Machine-learning estimates, not calculations

With ML-predicted r2SCAN+rVV10, we obtain for trigonal AlPO$_4$(0001) deposited on hexagonal GaS(0001) a W$_{sep}$ of 0.26 J m⁻².

Calculations on rutile IrO$_2$(100) deposited on orthorhombic FeAl$_6$(100) with ML-predicted r2SCAN+rVV10 yield a W$_{sep}$ of 4.66 J m⁻².